crystalline PbVC2/a-HfSiO4 interface by ML-DFT (r2SCAN) (remark: a learned potential made the glass) -> ideal work of separation with unrelaxed surfaces 0.56 J/m^2
Sr5Co3F19 (space group Cm), F diffusing interstitially, ion charge: -1, path: the easiest by ML-HSE06 on a learned potential's paths -> E_m 0.40 eV
LaAs2 (space group P2_1/c) by ML-HSEsol -> static dielectric constant ε_0 21.8
bilayer VTe2Cl2 by ML-r2SCAN+rVV10 (remark: this method failed a lab check) -> energy per unit area required to separate the layers 0.255 J/m^2